a-Hf0.61La0.33Ti0.06O1.835 was studied in ML-r2SCAN+rVV10 (remark: a learned potential made the glass), where its ρ equals 7.97 g/cc.
Rb2Ba2Ni3O9 (space group P-6m2, no. 187) was studied in ML-r2SCAN+U and HSE06, where its static ε_r equals 11.6.
Within ML-HSE06+SOC, In0.8125Ga0.1875As/GaAs (substrate: InP(110)) (remark: this method failed a lab check) is found to have a valence-band offset (first layer minus the second layer) of 0.00 eV.
P63/mmc Mg(0001) on R-3m NaHoS2(0001) was studied in ML-r2SCAN+rVV10 (remark: this method failed a lab check), where its work per unit area to separate the interface into two free surfaces equals 0.27 J/m².
Within ML-r2SCAN+rVV10, monolayer InSe on Ti(0001) is found to have an unrelaxed work of adhesion of 5.13 J/m².
Pb6O7F5 (space group Cm, no. 8) was studied in ML-r2SCAN+U, where its G-modulus equals 27.2 GPa.
Within ML-r2SCAN+rVV10, Bi2Te3(0001) [R-3m]/BaSe(100) [Fm-3m] (remark: this method failed a lab check) is found to have a work per unit area to separate the interface into two free surfaces of 0.32 J/m².
Within ML-r2SCAN+rVV10, a ZrC(100) contact to 1L-ZrNCl is found to have an unrelaxed work of adhesion of 0.52 J/m².
Within ML-r²SCAN, ZrC on O-terminated diamond(111) is found to have an interface energy of -4.89 J/m².
Within ML-r²SCAN, Ba2CaGa7B2 (space group R-3m, no. 166) is found to have a bulk elastic modulus of 58 GPa.
Within ML-r2SCAN+rVV10, ordered BaSe0.2S0.8 (space group Immm, no. 71) is found to have a formation energy from the elements of -2.45 eV atom⁻¹.
Within ML-r²SCAN, largely disordered Hf3Cu deposited on amorphous ZrO2, with 4.5 O/nm² at the interface (remark: a learned potential made the glass) is found to have an unrelaxed W_sep of 4.19 J/m².
ordered Sr0.8Ca0.2O (space group I4/mmm, no. 139) was studied in ML-r2SCAN+rVV10, where its CBM effective mass equals 0.55 m_0.
Within ML-r2SCAN with hybrid band edges, the interface between amorphous Ti0.9Sc0.1O1.95 and InP (remark: a learned potential made the glass; this method failed a lab check) is found to have a conduction band discontinuity (insulator relative to the semiconductor) of 1.27 eV.
the W(110)–CaTiO3(001) (orthorhombic perovskite structure) interface was studied in ML-r2SCAN+rVV10 with HSE06 band edges, where its n-type Schottky barrier equals 0.06 eV.
Within ML-r²SCAN, a-Si0.66Bi0.19Al0.15O1.83 (remark: a learned potential made the glass) is found to have a static dielectric constant ε_0 of 6.46.
Within ML-r²SCAN, KAlAs2O7 (space group P-1, no. 2) is found to have a G-modulus of 43.5 GPa.
Within ML-HSE06+SOC, Si0.59375Ge0.40625/Ge (substrate: Ge0.9Sn0.1(001)) (remark: this method failed a lab check) is found to have a valence-band offset (first layer minus the second layer) of -0.29 eV.
RhPd2Sb4(111) (space group C2/m, no. 12) was studied in ML-RPBE, where its ΔE_ads(CO) at the RPBE level equals -0.87 eV.
Within ML-r2SCAN+rVV10, amorphous Mg87Nb13 oxide (remark: a learned potential made the glass) is found to have a ρ of 3.43 g/cc.
Within ML-r2SCAN+rVV10 with HSE06 band edges, Mg(0001) [P6_3/mmc]/KZnF3(100) [Pm-3m] (remark: this method failed a lab check) is found to have an n-type Schottky barrier of 1.36 eV.
Ba0.5Pb0.5Ti0.5Ge0.5O3/K0.5Na0.5NbO3 (substrate: SrTiO3(001)) was studied in an ML model of a dielectric-dependent hybrid+SOC (remark: this method failed a lab check), where its conduction-band offset (second layer minus the first layer) equals -1.29 eV.
HgBS (space group P-3m1) was studied in ML-r²SCAN, where its estimated electronic band gap equals 0.00 eV.
Within ML-HSE06+SOC, Zn0.5Cd0.5S/MgS0.375Se0.625 (substrate: Zn0.625Cd0.375Se(001)) (remark: this method failed a lab check) is found to have a conduction-band offset (second layer minus the first layer) of 0.88 eV.
Sr2AuAs(100) (space group P2_1/m, no. 11) was studied in ML-r²SCAN, where its ionization potential equals 3.31 eV.
Mn4B2S6O25 (space group P-3) was studied in ML-r2SCAN+U, where its electronic dielectric constant equals 2.67.
Re3Pd2AuBN2(001) (space group P2/m, no. 10) was studied in ML-r²SCAN, where its adsorption energy E_ads of H at the r2SCAN level equals -0.28 eV.
V3B4(001) [Immm]/MgSb2O6(001) [P4_2/mnm] was studied in ML-r2SCAN+rVV10 with HSE06 band edges (remark: this method failed a lab check), where its n-type Schottky barrier equals 0.16 eV.
DyNiPo(0001) (space group P6_3/mmc, no. 194) was studied in ML-r²SCAN, where its adsorption energy E_ads of H at the r2SCAN level equals -0.93 eV.
Ti11RuO24 (space group P2, no. 3) was studied in ML-r2SCAN+U, where its bulk elastic modulus equals 222 GPa.
Y7Cu3Te12 (space group P1, no. 1) was studied in an ML model of an optimally tuned hybrid with spin-orbit coupling, where its estimated electronic band gap equals 1.14 eV.
crystalline Hf3ScN4 deposited on amorphous Al2O3, with 2 O/nm² at the interface was studied in ML-r²SCAN (remark: a learned potential made the glass; this method failed a lab check), where its Φ_m,eff equals 3.62 eV.